C5H9BCl3MnNO3 (Cc) by ML-r2SCAN+rVV10 => m_h 23.9 m_0
Al3RhZr3(111) slab (Cmcm) by ML-r2SCAN => work function 3.96 eV
ZrTa5V8W (P21/m), W and V on each other's sites, charge: 0 by ML-r2SCAN => ΔE for site exchange of a nearby atom pair -0.21 eV
Br12IrLa7Sr3 (P-3m1) by ML-r2SCAN => bulk modulus 19.8 GPa
F6Li2Pb (P42/mnm) by ML-r2SCAN => optical permittivity ε_opt 2.35
AsBaCrLiMgO12PTl (P-3) by ML-r2SCAN => static relative permittivity 10.0
Ag4BaCd(20-23) slab (P6/mmm) by ML-PBEsol => work function 3.34 eV
IrO2(110)/HfSe2 monolayer contact by ML-r2SCAN+rVV10 with HSE06 band edges (remark: this method failed a lab check) => n-SBH 0.87 eV